Approximate values from a learned model (not first-principles results).

compound  symmetry  case  method  remark  result
Ba2Al3  Cmcm  (010) surface  ML-RPBE  -  RPBE adsorption energy of H -0.3 eV
film of Pd(001) on BeAl₂O₄(100)  -  -  ML-r2SCAN+rVV10 with HSE06 band edges  -  barrier height Φ_Bn 5.7 eV
Tl(101̄1) [P6₃/mmc]/LaAlO₃(0001) [R3̄c] interface  -  -  ML-r2SCAN+rVV10 with HSE06 band edges  this method failed a lab check  barrier height Φ_Bn 1.1 eV
LaZnAg  P6̄2m  -  ML-r²SCAN  -  shear modulus G 18 GPa
Hg₂InAs₅  Cm  (010) face  ML-r2SCAN+rVV10  -  surface energy per unit area 0.6 J/m2
Ag₂SeO₃ (silver selenite)  P2₁/c  F_O  ML-HSE  further charges may be stable  charge-state transition level (0/−) referenced to the VBM 2.1 eV
Ba₈Y₄Ga₁₈Au₁₅  R3̄m  -  ML-r²SCAN  -  electron-phonon resistivity at 300 K 92 μΩ·cm
interface of AlP₀.₈₁₂₅As₀.₁₈₇₅ with GaP₀.₄₃₇₅As₀.₅₆₂₅, strained to GaAs (001)  -  -  ML-HSE06 + SOC  this method failed a lab check  band offset CBM(second layer) − CBM(first layer) 0.5 eV
interface of β-In₀.₅Al₁.₅O₃ with β-Al₀.₅In₀.₂₅Ga₁.₂₅O₃, strained to β-Al₀.₂₅Ga₁.₇₅O₃ (2̄01)  -  -  an ML model of a dielectric-dependent hybrid + SOC  this method failed a lab check  band offset CBM(second layer) − CBM(first layer) -0.7 eV
Sc₃O  P4₂/n  (101) face  ML-r²SCAN  -  work function Φ 3.1 eV
NiAl₂Te₄  R3̄m  Al_Ni, under the most favorable growth conditions for the defect  ML-r2SCAN+rVV10 with HSE06 band edges  further charges may be stable  defect formation energy at mid-gap 0.6 eV
amorphous Si49La30Y21 oxide  -  -  ML-r²SCAN  a learned potential made the glass  static relative permittivity 13
BaP₂TeO₈  C2/m  -  ML-r²SCAN  -  electronic part of the relative permittivity at the r²SCAN level 3.3
Ga₈Pd₂Ge  P4/mmm  (100) face  ML-RPBE  -  RPBE adsorption energy of O 0.1 eV
LiMoO₂(AsO₄)  Pna2₁  temperature: 300  ML-r²SCAN  -  direction-averaged phonon thermal conductivity of the isotopically pure crystal at 300 K from the Boltzmann transport equation with r2SCAN 1.9 W m⁻¹ K⁻¹
monolayer PbI2 on Rh(111)  -  -  ML-r2SCAN+rVV10 with HSE06 band edges  this method failed a lab check  barrier height Φ_Bn 0.2 eV